Machine-learning estimates, not calculations

1. A-La$_2$O$_3$, arsenic–oxygen defect pair (As$_{O}$–O$_{i}$): ML-predicted HSE06 E$_b$ for As$_{O}^{-1}$ + O$_{i}^{-2}$ → (As$_{O}$-O$_{i}$)$^{-3}$ (positive if bound) 0.23 eV
2. theta-Al$_2$O$_3$, indium–tantalum defect pair (In$_{Al}$–Ta$_{Al}$): ML-estimated HSE06 E$_b$ for neutral defects (positive if bound) 0.25 eV
3. β-Ga$_2$O$_3$, nitrogen–tungsten defect pair (N$_{O}$–W$_{Ga}$): estimated HSE06 E$_b$ for N$_{O}^{-1}$ + W$_{Ga}^{+1}$ → (N$_{O}$-W$_{Ga}$)$^{0}$ (positive if bound) 0.83 eV
4. GaN, zirconium interstitial migration, q=+4: ML-estimated HSE06 migration barrier 1.78 eV
5. m-HfO$_2$, beryllium–nitrogen defect pair (Be$_{i}$–N$_{i}$): ML-estimated HSE06 E$_b$ for Be$_{i}^{+2}$ + N$_{i}^{+3}$ → (Be$_{i}$-N$_{i}$)$^{+5}$ (positive if bound) -0.83 eV
6. CuAu-I ordered InGaAs2 in P-4m2, C on Ga's site next to interstitial N, an ordered alloy: estimated HSE06 E$_b$ for C$_{Ga}^{+1}$ + N$_{i}^{0}$ → (C$_{Ga}$-N$_{i}$)$^{+1}$ (positive if bound) 1.03 eV
7. α-CaF$_2$, interstitial beryllium atom paired with an interstitial vanadium atom: surrogate HSE06 (remark: shallow levels aren't counted) donor level (+1/0) above E$_v$ 7.72 eV
8. ZnTe in F-43m, interstitial Fe next to interstitial Mn: ML-predicted HSE06 (remark: shallow levels aren't counted) triple donor level (+3/+2) above E$_v$ 0.02 eV
9. α-quartz SiO$_2$, gallium–hafnium defect pair (Ga$_{O}$–Hf$_{Si}$): ML-estimated HSE06 (remark: shallow levels aren't counted) double donor level (+2/+1) above E$_v$ 2.23 eV
10. Ge, palladium–hydrogen defect pair (Pd$_{Ge}$–H$_{i}$): surrogate HSE06 E$_b$ for Pd$_{Ge}^{0}$ + H$_{i}^{-1}$ → (Pd$_{Ge}$-H$_{i}$)$^{-1}$ (positive if bound) 1.44 eV
11. hexagonal BN, boron–lithium defect pair (B$_{N}$–Li$_{B}$): ML-estimated HSE06 E$_b$ for B$_{N}^{0}$ + Li$_{B}^{-2}$ → (B$_{N}$-Li$_{B}$)$^{-2}$ (positive if bound) 0.41 eV
12. HfZrO$_4$ in Pc, nitrogen–tantalum defect pair (N$_{O}$–Ta$_{Zr}$), compositionally ordered alloy: ML-estimated HSE06 (remark: shallow levels aren't counted) transition level (−2/−4) below E$_c$ 0.17 eV
13. rutile TiO2 in P42/mnm, Si on O's site next to interstitial C: estimated HSE06 (remark: shallow levels aren't counted) acceptor level (0/−1) above E$_v$ 2.95 eV
14. sinoite (Si$_2$N$_2$O), chlorine–nitrogen defect pair (Cl$_{N}$–N$_{O}$): ML-estimated HSE06 (remark: shallow levels aren't counted) double donor level (+2/+1) above E$_v$ 0.43 eV
15. HfSiO4 in I41/amd, Cl on O's site next to Lu on Si's site: ML-HSE06 E$_b$ for neutral defects (positive if bound) 6.42 eV
16. C in Fd-3m, Ni migration by the interstitial mechanism, diamond-cubic, charge +2: surrogate r2SCAN migration barrier 1.11 eV
17. AlN, germanium–cobalt defect pair (Ge$_{Al}$–Co$_{i}$): ML-HSE06 E$_b$ for Ge$_{Al}^{-1}$ + Co$_{i}^{-1}$ → (Ge$_{Al}$-Co$_{i}$)$^{-2}$ (positive if bound) 0.92 eV
18. CdTe, chlorine–tin defect pair (Cl$_{Te}$–Sn$_{Cd}$): ML-predicted HSE06 E$_b$ for Fermi level at the valence band maximum (positive if bound) -0.63 eV
19. 4H-SiC, boron–bismuth defect pair (B$_{Si}$–Bi$_{C}$): ML-predicted HSE06 E$_b$ for Fermi level in the middle of the gap (positive if bound) 2.07 eV
20. m-ZrO$_2$, copper–hydrogen defect pair (Cu$_{Zr}$–H$_{i}$): ML-estimated HSE06 E$_b$ for Cu$_{Zr}^{-3}$ + H$_{i}^{-1}$ → (Cu$_{Zr}$-H$_{i}$)$^{-4}$ (positive if bound) -0.1 eV
21. ZnO, chlorine–fluorine defect pair (Cl$_{i}$–F$_{i}$): ML-predicted HSE06 (remark: shallow levels aren't counted) donor level (+1/0) above E$_v$ 0.23 eV
22. Si, tellurium–cobalt defect pair (Te$_{Si}$–Co$_{i}$): estimated HSE06 (remark: shallow levels aren't counted) double donor level (+2/+1) above E$_v$ 0.33 eV
23. GaSb, niobium interstitial migration, q=0: ML-r2SCAN migration barrier 1.36 eV
24. beta-Si3N4 in P63/m, Ti on Si's site next to interstitial Li: ML-HSE06 (remark: shallow levels aren't counted) donor level (+1/0) above E$_v$ 2.78 eV
25. 2H-MoS2 in P63/mmc, Ca on Mo's site next to Cu on Mo's site: ML-estimated HSE06 (remark: shallow levels aren't counted) triple acceptor level (−2/−3) above E$_v$ 1.21 eV
26. MgO, carbon–titanium defect pair (C$_{Mg}$–Ti$_{Mg}$): estimated HSE06 (remark: shallow levels aren't counted) transition level (+4/+3) above E$_v$ 2.44 eV
27. GaAs, tantalum interstitial migration, q=0: ML-r2SCAN migration barrier 1.7 eV
28. cubic Sc2O3 in Ia-3, Zn on Sc's site next to a vacancy of Sc: ML-estimated HSE06 E$_b$ for Zn$_{Sc}^{-1}$ + V$_{Sc}^{-3}$ → (Zn$_{Sc}$-V$_{Sc}$)$^{-4}$ (positive if bound) -0.48 eV
29. 2H-WSe$_2$, boron–sodium defect pair (B$_{W}$–Na$_{W}$): surrogate HSE06 (remark: shallow levels aren't counted) acceptor level (0/−1) above E$_v$ 0.43 eV
30. cubic ZnS, chlorine–germanium defect pair (Cl$_{S}$–Ge$_{Zn}$): ML-predicted HSE06 E$_b$ for Cl$_{S}^{+1}$ + Ge$_{Zn}^{+2}$ → (Cl$_{S}$-Ge$_{Zn}$)$^{+3}$ (positive if bound) -1.2 eV
31. alpha-SnO in P4/nmm, titanium–vacancy defect pair (Ti$_{Sn}$–V$_{Sn}$): estimated HSE06 E$_b$ for Ti$_{Sn}^{0}$ + V$_{Sn}^{-2}$ → (Ti$_{Sn}$-V$_{Sn}$)$^{-2}$ (positive if bound) 0.05 eV
32. zircon (ZrSiO$_4$), silver–phosphorus defect pair (Ag$_{Zr}$–P$_{Si}$): surrogate HSE06 (remark: shallow levels aren't counted) acceptor level (0/−1) below E$_c$ 5.04 eV